Surrogate-model predictions

| formula | symmetry | case | functional | result |
|---|---|---|---|---|
| hexagonal GaN | - | silicon–vacancy complex (Si_Ga–V_Ga) | estimated HSE06 | pairing energy (positive = bound) for Fermi level at the valence band maximum -0.3 eV |
| 4H-SiC | P6_3mc, hexagonal | copper–potassium complex (Cu_i–K_i) | ML-HSE06 | pairing energy (positive = bound) for Fermi level in the middle of the gap -0.15 eV |
| α-quartz SiO2 | P3221 | Sc on Si's site next to interstitial Na | estimated HSE06 | pairing energy (positive = bound) for Sc_Si′ + Na_i′ → (Sc_Si–Na_i)′′ 0.07 eV |
| m-HfO2 | - | niobium–copper complex (Nb_Hf–Cu_i) | ML-estimated HSE06 | pairing energy (positive = bound) for Nb_Hf′ + Cu_i′ → (Nb_Hf–Cu_i)′′ 0.2 eV |
| Ge-I | - | iron–iron complex (Fe_i–Fe_i) | estimated HSE06 | pairing energy (positive = bound) for Fermi level in the middle of the gap 0.24 eV |
| corundum (Al2O3) | - | carbon–cobalt complex (C_O–Co_i) | ML-estimated HSE06 | pairing energy (positive = bound) for C_O′′ + Co_i′ → (C_O–Co_i)′′′ 0.6 eV |
| alpha-quartz GeO2 | P3_121, trigonal | tantalum–vacancy complex (Ta_Ge–V_Ge) | ML-predicted HSE06 | pairing energy (positive = bound) for Fermi level in the middle of the gap 2.14 eV |
| wurtzite ZnO | - | beryllium–carbon complex (Be_Zn–C_i) | surrogate HSE06 | pairing energy (positive = bound) for Fermi level at the valence band maximum 1.16 eV |